Values estimated by a neural network for real and hypothetical materials (not simulated directly):

1. AlSi3Y4 in Pmm2: ML-r2SCAN predicted band gap 0.0 eV